Estimated by a model fitted to DFT

Sc(0001) bonded to olivine-type BeAl2O4(101); ML-r2SCAN+rVV10 (remark: this method failed a lab check: a work of adhesion's change between two substrates); ideal work of separation (W_sep) 2.32 J/m2
P(010) [Cmce]/LaTaO4(100) [P21/c] interface; ML-r2SCAN+rVV10; separation work 0.47 J/m2
Th2N2Te(101) [I4/mmm]/La2O2Se(0001) [P-3m1] interface; ML-r2SCAN+rVV10; separation work 0.92 J/m2
Mg(0001) on Sc2Si2O7(110) (thortveitite structure); ML-r2SCAN+rVV10 (remark: this method failed a lab check: a work of adhesion's change between two substrates); ideal work of separation (W_sep) 0.64 J/m2
TaB2(10-11) [P6/mmm]/Zr5Al3C(10-11) [P63/mcm] interface; ML-r2SCAN+rVV10; separation work 2.96 J/m2
HfRu(100) [Pm-3m]/TiSi2(001) [Cmcm] interface; ML-r2SCAN+rVV10; separation work 4.5 J/m2
AlTaO4(010) [Pbcn]/KErTe2(10-14) [R-3m] interface; ML-r2SCAN+rVV10; separation work 0.95 J/m2
Fm-3m RbBr(100) on C2/c ZnSiO3(110); ML-r2SCAN+rVV10; separation work 0.48 J/m2
Al(110) [Fm-3m]/Ni3C(10-14) [R-3c] interface; ML-r2SCAN+rVV10; separation work 4.56 J/m2
LaGaO3(100) [Pnma]/MoS2(0001) [P63/mmc] interface; ML-r2SCAN+rVV10; separation work 0.42 J/m2
Sr3SnO(100) [Pm-3m]/HfGe2(010) [Cmcm] interface; ML-r2SCAN+rVV10; separation work 1.95 J/m2
Pm-3m HfRu(110) on P63/mmc Er(10-10); ML-r2SCAN+rVV10; separation work 3.26 J/m2
Cr2AlC(0001) [P63/mmc]/BaSiN2(010) [Cmce] interface; ML-r2SCAN+rVV10 (remark: this method failed a lab check: work of separation); separation work 0.86 J/m2
Pm-3n Mo3Ga(110) on P21/m HfTe3(001); ML-r2SCAN+rVV10; separation work 2.32 J/m2
P3121 BeF2(10-10) on Pnma ScAlO3(100); ML-r2SCAN+rVV10; separation work 1.83 J/m2
TmAu(110) [Pm-3m]/SiSe2(010) [Ibam] interface; ML-r2SCAN+rVV10 (remark: this method failed a lab check: work of separation); separation work 1.13 J/m2
NdTe(100) [Fm-3m]/TiN(100) [Fm-3m] interface; ML-r2SCAN+rVV10; separation work 0.83 J/m2
SrZrO3(110) [Pm-3m]/BaMg2Sb2(0001) [P-3m1] interface; ML-r2SCAN+rVV10; separation work 1.05 J/m2
P63/mmc PdTe(10-10) on I4/mcm CuAl2(110); ML-r2SCAN+rVV10; separation work 1.52 J/m2
F-43m NiMnSb(111) on Pnma Mg2SiO4(100); ML-r2SCAN+rVV10 (remark: this method failed a lab check: work of separation); separation work 1.26 J/m2
Fe(110) [Im-3m]/BaNiO3(10-10) [P63/mmc] interface; ML-r2SCAN+rVV10 (remark: this method failed a lab check: work of separation); separation work 0.54 J/m2
Fd-3m Ge(110) on P4/nmm LaOF(100); ML-r2SCAN+rVV10; separation work 1.27 J/m2
P-421c Pd4S(100) on P41212 SiO2(101); ML-r2SCAN+rVV10 (remark: this method failed a lab check: work of separation); separation work 2.15 J/m2
MnGa(001) [P4/mmm]/RuB2(100) [Pmmn] interface; ML-r2SCAN+rVV10; separation work 3.95 J/m2